Estimated by a model fitted to DFT

{"formula": "SrMg2Bi2(10-11) (P-3m1)/Er2O2Se(01-11) (P-3m1)", "xc": "ML-r2SCAN+rVV10", "separation work [J/m2]": 0.74}
{"formula": "Er(0001) (P63/mmc)/YVO4(100) (I41/amd)", "xc": "ML-r2SCAN+rVV10", "remark": "this method failed a lab check: work of separation", "separation work [J/m2]": 2.41}
{"formula": "Pm-3n V3Sb(110) on Fd-3m Y2Ti2O7(110)", "xc": "ML-r2SCAN+rVV10", "remark": "this method failed a lab check: work of separation", "separation work [J/m2]": 2.25}
{"formula": "CuAl2(101) (I4/mcm)/Hf5Al3N(10-11) (P63/mcm)", "xc": "ML-r2SCAN+rVV10", "separation work [J/m2]": 3.2}